Zr4CoPd4Sn4 (P-43m), (100) surface by ML-RPBE -> oxygen adsorption energy calculated with the RPBE functional -1.61 eV